Machine-learning estimates, not calculations

Formula, System, Theory, Remark, Result
ferroelectric orthorhombic HfO2, iron-lanthanum pair (Fe(Hf)–La(Hf)), surrogate HSE06, shallow levels aren't counted, triple acceptor level (−2/−3) above Ev 3.59 eV
θ-Al2O3, yttrium-nickel pair (Y(Al)–Ni(i)), estimated HSE06, shallow levels aren't counted, double donor level (+2/+1) above Ev 2.24 eV
h-BN, magnesium-copper pair (Mg(B)–Cu(i)), ML-estimated HSE06, shallow levels aren't counted, donor level (+1/0) above Ev 1.87 eV
4H-SiC, gold-lithium pair (Au(C)–Li(i)), estimated HSE06, shallow levels aren't counted, acceptor level (0/−1) above Ev 1.96 eV